Calculated results with some random noise added

Crystal; Space group; Case; Theory; Remark; Result
α-quartz SiO2; -; Ge_Si-H_i complex; approximate HSE06; -; +1/-1 charge-state transition energy above the VBM 4.49 eV
wurtzite GaN; -; Li on the Ga site; approximate HSE06; -; -1/-2 level, VBM-referenced 0.8 eV
bixbyite Y2O3; -; Hf occupying one Y site paired with a single Hf atom replacing Y at nearest-neighbour distance; approximate HSE06; -; +1/0 charge-state transition energy above the VBM 5.59 eV
zinc-blende GaAs; -; Ga_As-O_As pair; approximate HSE06; "the host may rearrange around Ga_As–O_As(-3); at or just beyond a band edge in HSE06"; -1/-3 level relative to the VBM 0.71 eV
monoclinic HfO2; -; tantalum at a hafnium site paired with a N_i interstitial; approximate HSE06; Ta_Hf–N_i can rearrange into a lower defect; +4/+3 level, VBM-referenced 1.14 eV
monoclinic ZrO2; -; C on O's site next to a vacancy of O; approximate HSE06; C_O–v_O(+6) may not be converged; transition level above valence band (+6/0) 2.5 eV
β-Si3N4; P63/m; nearest-neighbour pair of a single H interstitial and one H atom in an interstitial position; approximate HSE06; -; 0/-2 level, VBM-referenced 4.85 eV
rhombohedral LaAlO3; -; N substituting for O and a single Ca atom replacing La side by side; approximate HSE06; -; +3/+2 level, VBM-referenced 1.64 eV
wurtzite BeO; -; vacancy on the Be site; approximate HSE06; -; transition level above valence band (-1/-2) 2.5 eV
zircon, ZrSiO4; -; complex of Y in place of one Zr atom and a H_i interstitial; approximate HSE06; -; 0/-2 ionization level above the VBM 5.67 eV
sinoite (Si2N2O); -; complex of P replacing a Si atom and P in place of one Si atom; approximate HSE06; -; ε(0/-2) referenced to the valence band edge 5.52 eV
diamond; -; complex of a Mg atom occupying a C site and a H interstitial; approximate HSE06; at or just beyond a band edge in HSE06; +2/+1 level, VBM-referenced 0.53 eV
cubic In2O3; -; first-neighbour pair formed by substitutional W on the In site and substitutional C on the O site; approximate HSE06; "the host may rearrange around C_O–W_In(+8); C_O–W_In(+8) may not be converged; C_O–W_In(+7) has rearranged away from the named sites; the host may rearrange around C_O–W_In(+7); C_O–W_In(+7) may not be converged; a level of C_O–W_In may be missing"; +8/+7 level, VBM-referenced -0.05 eV
4H-SiC; -; nearest-neighbour pair of substitutional Ge on the Si site and Be on the Si sublattice; approximate HSE06; -; 0/-1 ionization level above the VBM 0.24 eV
cubic BN; -; N vacancy; approximate HSE06; v_N can rearrange into a lower defect; +1/0 level, VBM-referenced 4.74 eV
2H-WS2; P63/mmc; Mo_W substitutional defect adjacent to a vacancy on the W sublattice; approximate HSE06; -; position of the -1/-2 level above the VBM 0.79 eV
Hf0.5Zr0.5O2 in hafnia's polar orthorhombic form, with Hf and Zr in alternate (001) planes; -; V_Hf vacancy beside W on the Hf site; approximate HSE06; "the host may rearrange around W_Hf–v_Hf(+1); W_Hf–v_Hf can rearrange into a lower defect; a level of W_Hf–v_Hf may be missing"; thermodynamic charge transition level (+1/-2) from the valence band 2.05 eV
α-Al2O3; -; C_Al-Zr_Al complex; approximate HSE06; "C_Al–Zr_Al(-3) has rearranged away from the named sites; the host may rearrange around C_Al–Zr_Al(-3); C_Al–Zr_Al(-4) has rearranged away from the named sites; the host may rearrange around C_Al–Zr_Al(-4)"; ε(-3/-4) above the valence band maximum 6.06 eV
rutile GeO2; -; Si occupying one Ge site and the V_Ge defect side by side; approximate HSE06; "the host may rearrange around Si_Ge–v_Ge(0); Si_Ge–v_Ge can rearrange into a lower defect"; energy of the 0/-2 transition above the valence band top 1.56 eV
B1 MgO; -; complex of one F atom in place of a host O atom and a vacancy left by a missing O atom at nearest-neighbour separation; approximate HSE06; -; +3/+2 ionization level above the VBM 2.56 eV
HfSiO4; I41/amd; phosphorus substituting for silicon paired with a missing oxygen atom; approximate HSE06; -; thermodynamic +1/-1 level above the valence band 5.33 eV
germanium; -; substitutional N on the Ge sublattice beside substitutional C on the Ge sublattice; approximate HSE06; -; location of ε(0/-1) above the valence band edge 0.74 eV
wurtzite AlN; -; C substituting for N paired with a Zr atom occupying an Al site; approximate HSE06; C_N–Zr_Al(+4) may not be converged; transition level above valence band (+4/+3) 0.03 eV
zinc-blende SiGe; F-43m; nearest-neighbour configuration of a single As atom replacing Si and a vacant Ge site, an ordered alloy; approximate HSE06; "As_Si–v_Ge(-2) can rearrange into a lower defect; As_Si–v_Ge(-3) can rearrange into a lower defect; at or just beyond a band edge in HSE06"; position of the -2/-3 level above the VBM 1.31 eV
2H-WSe2; -; vacant tungsten site paired with a hydrogen interstitial; approximate HSE06; -; -1/-2 level relative to the VBM 0.98 eV
cubic CeO2; -; V_O vacancy; approximate HSE06; a lower state of v_O(+1) may be missing; +2/+1 ionization level above the VBM 2.95 eV
silicon; -; extra, interstitial nitrogen atom beside sulfur in place of one silicon atom; approximate HSE06; -; ε(+1/0) referenced to the valence band edge 0.22 eV
cubic GaP; -; N on the P sublattice paired with a single H interstitial at nearest-neighbour distance; approximate HSE06; -; ε(0/-1) above the valence band maximum 2.44 eV
wurtzite ZnO; -; Li interstitial immediately neighbouring N occupying one O site; approximate HSE06; -; position of the +1/0 level above the VBM 0.96 eV